Surrogate-model predictions

Li(110) in contact with Li₂SiO₃(100) by ML-estimated r²SCAN+rVV10 (remark: this method failed a lab check: a work of adhesion's change between two substrates) → work of separation 0.7 J/m²
Pa-3 MgSe2(100) on P4/nmm SrHBr(001) by ML-estimated r²SCAN+rVV10 → work of separation 0.2 J/m²
film of WC(101̄1) on LaZn₅(101̄0) by ML-estimated r²SCAN+rVV10 → work of separation 3.3 J/m²
film of Mg(101̄1) on ScNi₂(100) by ML-estimated r²SCAN+rVV10 → work of separation 2.5 J/m²
film of V₂AlC(0001) on InAs(110) by ML-estimated r²SCAN+rVV10 (remark: this method failed a lab check: work of separation) → work of separation 2.8 J/m²
Cmcm CrB(010) on Fm-3m PaN(111) by ML-estimated r²SCAN+rVV10 → work of separation 4.8 J/m²
P6/mmm TaB2(10-12) on Pm-3m Fe4N(100) by ML-estimated r²SCAN+rVV10 → work of separation 5.4 J/m²
Ta(110) in contact with SnO(001) by ML-estimated r²SCAN+rVV10 (remark: this method failed a lab check: a work of adhesion's change between two substrates) → work of separation 1.6 J/m²
Fm-3m Ir(100) on Pmn21 WTe2(001) by ML-estimated r²SCAN+rVV10 → work of separation 1.7 J/m²
P63/mmc VP(10-10) on R-3m PtCoO2(11-20) by ML-estimated r²SCAN+rVV10 → work of separation 2.7 J/m²
film of YRh₂(110) on Ba₂ZnBi₂(011) by ML-estimated r²SCAN+rVV10 (remark: this method failed a lab check: work of separation) → work of separation 2 J/m²
film of Y₅Ge₃(0001) on YSi(010) by ML-estimated r²SCAN+rVV10 → work of separation 1.9 J/m²
film of body-centered cubic W(111) on KH(110) by ML-estimated r²SCAN+rVV10 (remark: this method failed a lab check: work of separation) → work of separation 1.4 J/m²
film of Nb₃Au(100) on cubic HfO₂(110) by ML-estimated r²SCAN+rVV10 (remark: this method failed a lab check: work of separation) → work of separation 2.8 J/m²
film of CuAu₃(110) on Pd(110) by ML-estimated r²SCAN+rVV10 → work of separation 4 J/m²
film of LaZn₅(0001) on YH₂(111) by ML-estimated r²SCAN+rVV10 → work of separation 1.7 J/m²
Pnnm PtGe2(110) on P6/mmm MgB2(10-10) by ML-estimated r²SCAN+rVV10 → work of separation 2.1 J/m²
Pd(111) in contact with rutile-structured SiO₂(110) by ML-estimated r²SCAN+rVV10 (remark: this method failed a lab check: a work of adhesion's change between two substrates) → work of separation 0.9 J/m²
NiAl(110) on NaCl(001) (rock salt structure) by ML-estimated r²SCAN+rVV10 (remark: this method failed a lab check: a work of adhesion's change between two substrates) → work of separation 0.3 J/m²
film of PtTe₂(0001) on La₂O₂Te(101) by ML-estimated r²SCAN+rVV10 (remark: this method failed a lab check: work of separation) → work of separation 0.5 J/m²
film of LaZn₅(112̄1) on rhombohedral Ga₂O₃(101̄1) by ML-estimated r²SCAN+rVV10 (remark: this method failed a lab check: work of separation) → work of separation 2.2 J/m²
P63/mmc Re(10-10) on P6/mmm NbAu2(10-10) by ML-estimated r²SCAN+rVV10 → work of separation 6 J/m²
film of Ti₃B₄(001) on AgAuF₄(110) by ML-estimated r²SCAN+rVV10 (remark: this method failed a lab check: work of separation) → work of separation 5.3 J/m²
film of VIr₃(110) on Y₃Ge₅(010) by ML-estimated r²SCAN+rVV10 → work of separation 3.7 J/m²
film of Mo₂GaC(101̄2) on Cu₂ZnSiS₄(010) by ML-estimated r²SCAN+rVV10 (remark: this method failed a lab check: work of separation) → work of separation 1.3 J/m²
film of LuPd(100) on NiSb(0001) by ML-estimated r²SCAN+rVV10 → work of separation 3.9 J/m²
film of Ti₃InN(100) on hexagonal CdSe(101̄0) by ML-estimated r²SCAN+rVV10 (remark: this method failed a lab check: work of separation) → work of separation 1.6 J/m²
P63/mmc Zr(10-11) on Pm-3m BaMoO3(110) by ML-estimated r²SCAN+rVV10 → work of separation 3.1 J/m²
film of Zn(0001) on CaSb₂O₆(101̄1) by ML-estimated r²SCAN+rVV10 (remark: this method failed a lab check: work of separation) → work of separation 1.1 J/m²
Be(0001) on Ti2N(110) (anti-rutile structure) by ML-estimated r²SCAN+rVV10 (remark: this method has passed no lab check, and failed one on pairs that react) → work of separation 3.1 J/m²
film of LaCu₂(0001) on Sn(100) by ML-estimated r²SCAN+rVV10 → work of separation 1.9 J/m²
film of Pd(111) on OsSi(110) by ML-estimated r²SCAN+rVV10 (remark: this method failed a lab check: work of separation) → work of separation 4.2 J/m²